# Surrogate-model predictions for known or invented materials (not simulated directly)

With ML-r2SCAN + SOC, we obtain for TmWN₃ [C2/c, No. 15] a linear spin-splitting coefficient for holes of 0.0000 eV Å.

With ML-r2SCAN + SOC, we obtain for BaSrCaWO₆ [Pc, No. 7] a linear spin-splitting coefficient for holes of 0.0613 eV Å.

Calculations on SrHfV₂O₈ [P3̄m1, No. 164] with ML-r2SCAN + SOC yield a linear spin-splitting coefficient for holes of 0.0000 eV Å.

Calculations on B3YO6 [C2/c] with ML-r2SCAN + SOC yield a linear spin-splitting coefficient for holes of 0.0000 eV Å.